Rough figures, taken from calculations and perturbed at random.

The impurity energy at the interface relative to the Si interior for the GaP/Si(001) heterojunction with C replacing an interfacial Si atom (1.69×10¹⁴ atoms/cm²), according to approximate r2SCAN, is about -0.46 eV.
Checked the approximate r2SCAN (VASP, unrelaxed, k points: 4) electron Schottky barrier shift Δφ_Bn for P substituting for Si in plane 5 (site 1, 4 Si neighbors) at the a-Ti0.33Si0.67/Si interface, sample 1 and got -1.05 eV.
Property: E_F − E_v at the interface; system: GaN (0001) contacted by TiC (remark: this method failed its lab check); approximate r2SCAN with HSE06 band edges value: 1.89 eV.
The pairing energy (N_O•••• + V_O•• → (N_O–V_O)••••••, positive = bound) obtained with approximate HSE06 for N on O's site next to a vacancy of O in monoclinic ZrO2 (P21/c) (remark: N_O–v_O(+6) may not be converged) is about -0.7 eV.
Within the approximate r2SCAN approximation, the dopant–vacancy binding energy (positive for a bound pair) for vacancy-mediated Mn diffusion on the Mo sublattice in bcc Mo takes the value about 0.13 eV.
The electron Schottky barrier shift Δφ_Bn for substitutional B on Ge site 3 of plane 3, with 2 Ge and 2 Si nearest neighbors, in sample 1 of an amorphous Ti0.62(Si,Ge)0.38 contact to Si0.5Ge0.5, according to approximate HSE06 (Ansatz, unrelaxed, k points: 2), is 0.40 eV.
The VBO (bottom layer relative to the top layer) obtained with approximate r2SCAN+rVV10 with HSE06 band edges for a HfNI/PtSTe van der Waals heterostructure (remark: this method failed a lab check: barrier for holes) is about 0.1 eV.
The predicted activation energy for diffusion for vacancy-mediated Ti diffusion on the Rh sublattice in fcc Rh, using approximate r2SCAN, is 3.47 eV.
With approximate r2SCAN, the three-dimensional diffusion barrier (upper limit) for interstitial Mo (Mo_i) diffusion in zircon-type ZrSiO4 (net charge +6) is about 3.49 eV.
Method: approximate r2SCAN; property: GB segregation energy E_seg per defect; structure: the Rh Σ19(116) GB with interstitial H (site 1) and S (site 3) plus substitutional H (expanded site) and P (compressed site); value: -0.4 eV.
If you need the (+1/-1) defect level above the top of the valence band for the (Al_La + Ge_La) complex in hexagonal La2O3 (P-3m1), approximate HSE06 gives 3.39 eV.
Within approximate HSE06, the pairing energy (E_F = E_v + E_g/2, positive = bound) for the (Y_Hf + F_i) complex in monoclinic HfO2 (P2_1/c) (remark: Y_Hf–F_i can rearrange into a lower defect; F_i can rearrange into a lower defect) comes to 0.14 eV.
The approximate HSE06 prediction for the impurity energy at the interface relative to the Si interior of the GaP/Si(001) heterojunction with Pb replacing an interfacial Si atom (1.69×10¹⁴ atoms/cm²) is about 0.00 eV.
Note on substitutional Sn on Ge or Si sites at the Ge/Si0.25Ge0.75(001) interface (1.59×10¹⁴ atoms/cm²) (remark: the alloy is an ordered stand-in): dopant energy at the interface relative to that in bulk Si0.25Ge0.75 with approximate HSE06 is about -0.02 eV.
The short answer is that the approximate PBE0 (+4/+1) defect level above the top of the valence band for the (As_Ge + N_O) complex in rutile GeO2 (remark: As_Ge–N_O(+4) has rearranged away from the named sites; As_Ge–N_O(+4) may not be converged) is about 0.22 eV.
